# ML estimates for real and hypothetical materials (not calculations)

Compound, Space group, Theory, Result
Ca2PdCo4Bi3, P-62m, ML-DFT-r2SCAN, R at the reflectance dip 44.1 %
orthorhombic barium plutonate, -, ML-r²SCAN shifted to the HSE06 gap, threshold energy for direct absorption of 10 per micrometer 3.40 eV